Predictions of a model fitted to DFT for real and hypothetical materials:

formula, symmetry, functional, hole density of states mass [m_e]
monoclinic Ge6H4BO2Br, No. 15, ML-r2SCAN+rVV10, 2.0
NiCr2VO6, C2/c, ML-r2SCAN+U, 8
orthorhombic LiGaOSe, No. 26, ML-r2SCAN, 1.6
tetragonal Tl4HgF4, No. 87, ML-r2SCAN+rVV10, 2.0
Ca2AlTiGe2O9F, P-1, ML-r2SCAN, 7
monoclinic Li2YNpTe4, No. 10, ML-r2SCAN+rVV10, 1.2
monoclinic C14H12O10In2S2, No. 15, ML-r2SCAN+rVV10, 7
triclinic NbPo2IBr, No. 2, ML-r2SCAN+rVV10, 4
orthorhombic Y4SeO5, No. 71, ML-r2SCAN+rVV10, 2.2
tetragonal KBa3POTe, No. 107, ML-r2SCAN, 1.7
monoclinic KEu(CO3)2, No. 15, ML-r2SCAN, 4
rhombohedral Cs4MnP2, No. 166, ML-r2SCAN+rVV10, 3.6
PbBi2O4, C2, ML-r2SCAN, 3.6
orthorhombic hafnium nitride chloride, No. 59, ML-r2SCAN+rVV10, 1.5
orthorhombic K2CdTe2, No. 72, ML-r2SCAN+rVV10, 3.1
monoclinic Sr3SbV3O12, No. 12, ML-r2SCAN, 9
Ba2CBi4S10, P42/mbc, ML-r2SCAN+rVV10, 1.6
rhombohedral GaAtI2, No. 166, ML-r2SCAN+rVV10, 2.6
C6H6Br2O2, P21/c, ML-r2SCAN+rVV10, 6
NaTaOCl4, C2, ML-r2SCAN+rVV10, 7
CuVP2Se6, P1, ML-r2SCAN+rVV10, 2.4
orthorhombic magnesium bromide, No. 72, ML-r2SCAN+rVV10, 4
IrSeF, P3m1, ML-r2SCAN+rVV10, 2.0
Zn2Mg(AsO4)2, P-1, ML-r2SCAN+U, 7